Estimates from a network trained on simulations for real and hypothetical materials.

elemental bismuth (Bi) in R-3m, dilute Ba impurity
functional: ML-r2SCAN+rVV10
solution energy relative to the elemental solute: -1.31 eV

two-layer ThOSe
functional: ML-r2SCAN+rVV10
remark: this method failed a lab check
ideal work of separation: 0.397 J/m2

Cu2VNpCeSrS7 in C2
functional: ML-r²SCAN
optical permittivity ε_opt: 9.4

NbNi3/BAs(110) interface
functional: ML-r2SCAN with HSE06 band edges
remark: this method failed a lab check
n-type SBH: 1.47 eV

CuK2AsS4 in C2/c
functional: ML-r²SCAN
bulk modulus K: 25.5 GPa

Mo2CaGe2P in P4/mmm
functional: ML-r²SCAN
predicted VBM–CBM gap: 0.00 eV

Cu5FeY4CaAs10 in Cm
functional: ML-r²SCAN
shear modulus G: 42.1 GPa

SrTa5SiNi2Pt in Cmmm
functional: ML-r²SCAN
bare plasma frequency ω_pl: 3.11 eV